These calculated values have been blurred a little, so none is exact

orthorhombic hafnium oxide (HfO₂) in No. 29, Ti–H defect pair (Ti_Hf–Hᵢ) | approximate HSE06 | pairing energy (Ti_Hf′ + Hᵢ′ ⇌ (Ti_Hf-Hᵢ)′′, energy released on pairing) -0.08 eV
4H-silicon carbide, Al–F defect pair (Al_Si–Fᵢ) | approximate HSE06 | pairing energy (Al_Si′ + Fᵢ′ ⇌ (Al_Si-Fᵢ)′′, energy released on pairing) 0.07 eV
aluminum nitride (AlN), Y–vacancy defect pair (Y_Al–V_N) | approximate HSE06 | pairing energy (Y_Al× + V_N× ⇌ (Y_Al-V_N)×, energy released on pairing) 1.25 eV
gallium arsenide (GaAs), As–Si defect pair (As_Ga–Si_Ga) | approximate HSE06 | ε(+2/+1) − E_v 0.56 eV
germanium (Ge), vacancy–H defect pair (V_Ge–Hᵢ) | approximate HSE06 | pairing energy (V_Ge′ + Hᵢ• ⇌ (V_Ge-Hᵢ)×, energy released on pairing) 2.08 eV
rhombohedral yttrium oxyfluoride, N hopping between interstitial positions, q=-3 | approximate r²SCAN (remark: In r2SCAN a form with the displaced host atom further from the guest, or the host further rearranged, lies up to 0.5 eV below the lowest compact form; In r2SCAN the search met a form with two or more host atoms on other elements' sites, 1.3 eV under the path's top) | migration energy for two-dimensional diffusion in the (0 0 1) plane 2.1 eV
hexagonal La2O3 in P-3m1, N on O's site next to interstitial H | approximate HSE06 (remark: the host may rearrange around N_O–H_i(+2); the host may rearrange around N_O(+1)) | pairing energy (N_O• + Hᵢ• ⇌ (N_O-Hᵢ)••, energy released on pairing) 0.76 eV
β-Ga2O3 in C2/m, Mg on Ga's site next to N on O's site | approximate HSE06 | pairing energy (neutral defects, energy released on pairing) 1.23 eV
SiGe in F-43m, Zr migration by the interstitial mechanism, ordered zinc-blende, charge +1, unpaired electrons: 3 | approximate HSE06 (remark: If the spin changes on the way, to 1 unpaired electrons, the barrier in r2SCAN could be as low as 1.99 eV; If the spin changes on the way, to 1 unpaired electrons, the barrier in HSE06 could be as low as 2.05 eV) | 3D migration barrier 2.56 eV
c-indium oxide, F–Zr defect pair (F_O–Zr_In) | approximate HSE06 | pairing energy (F_O• + Zr_In• ⇌ (F_O-Zr_In)••, energy released on pairing) -0.91 eV
cubic carbon (C) in No. 227, S–C defect pair (S_C–Cᵢ) | approximate HSE06 (remark: the host may rearrange around S_C–C_i(0)) | pairing energy (neutral defects, energy released on pairing) 5.74 eV
anatase TiO2 in I41/amd, Mg on Ti's site next to N on O's site | approximate HSE06 (remark: Mg_Ti–N_O(+5) has rearranged away from the named sites; Mg_Ti–N_O(+5) may not be converged) | ε(+5/+2) − E_v 2.17 eV
zincblende zinc sulfide, W hopping between interstitial positions, q=0 | approximate HSE06 (remark: The program warned of excitonic_instability at the lowest form or on the highest hop, so an electronic state may not be the lowest; At the highest saddle the closed shell isn't the lowest electronic state; If the spin changes on the way, to 4 unpaired electrons, the barrier in r2SCAN could be as low as 0.61 eV; If the spin changes on the way, to 4 unpaired electrons, the barrier in HSE06 could be as low as 0.64 eV; If the spin changes on the way, to 2 unpaired electrons, the barrier in r2SCAN in the smaller cell could be as low as 0.98 eV) | 3D migration barrier 1.21 eV
alpha-Al2O3 in R-3c, Ca on Al's site next to Ga on Al's site | approximate HSE06 | pairing energy (Ca_Al•• + Ga_Al× ⇌ (Ca_Al-Ga_Al)••, energy released on pairing) 0.17 eV
2H-molybdenum disulfide, vacancy–vacancy defect pair (V_Mo–V_Mo) | approximate HSE06 (remark: v_Mo–v_Mo can rearrange into a lower defect) | pairing energy (neutral defects, energy released on pairing) 3.17 eV
C-type yttrium oxide, Zr–vacancy defect pair (Zr_Y–V_O) | approximate HSE06 | ε(+2/+1) − E_v 3.7 eV